Estimates, from a fitted model

Columns: ML-estimated bulk modulus [GPa]; ML-estimated Debye temperature [kelvins]; ML-estimated temperature of fusion [K]; ML-estimated highest optical phonon frequency [cm-1]; ML-estimated volume per atom [Å³ per atom]
Ce4Al3Pd9Rh 110 208 1430 294 18.3
Ba0.42Ni4Sb10.79Sn1.21 (Im-3, No. 204) 80 255 1034 217 23
VFeReRu (P63/mmc, No. 194) 280 379 1868 260 13.2
PbRuO4 (I41md) 140 329 1195 700 12.6
CoFe2 170 472 1736 300 11.7
Eu2CdSb2 41 190 1366 159 31
Tb2As2Pt 100 259 2003 214 22
AlNiS2 80 376 1359 453 16.8
Sb3N 50 223 821 451 24
Gd2ReNiO6 170 379 1949 687 11.8
SnP2 (Pa-3, No. 205) 60 320 922 387 20
CsHoNi2C2O8 77 384 1528 1521 12.6
europium(II) bromide (EuBr2) 29 162 1044 146 32
In2Cr2O (P63/mmc) 80 287 1237 428 16.0
CsGa4 37 234 749 216 25
Sn0.98Ga0.02Te 37 199 1009 49.5 32
Pr6SiGe3O17 120 405 1966 899 14.1
Ga2S5 26 271 965 462 22
Zn0.9Fe0.1Se 62 261 1511 240 23
thallium(III) sulfide (Tl2S3) 24 142 663 386 26
TaC3 240 586 2614 1162 9.5
osmium disilicide (OsSi2) 220 492 1932 509 14.0
Zn3CoSi3O10 130 502 1620 1031 11.9
V2Mn3S8 52 312 1243 407 18.4